A fitted model's guesses for materials that may not exist (not simulated directly)

| Compound | Symmetry | Functional | Remark | Predicted band gap Eg [eV] |
|---|---|---|---|---|
| Th2SCl2 | R-3m | ML-r2SCAN+rVV10 | - | 0.0 |
| Ca3In2TeO9 | P-3m1 | ML-DFT-r2SCAN | - | 1.9 |
| Ca3Er2Mn2Al4FeO17 | C2/m | ML-r2SCAN+U | 4f levels left out | 0.9 |
| HfMnRuIr | F-43m | ML-DFT-r2SCAN | - | 0.0 |